Estimates, from a fitted model

compound | ML-estimated shear modulus [gigapascals]
Ba2ReO4: 57
Hf4C: 72
Ni0.02Mg0.98F2: 56
Mg2Cu2YSe5: 25.6
NaAl4GaHgSb6: 20.7
Sb2.68P1.32: 25.8
FeNiSO: 38.8
N3Sn4: 38.8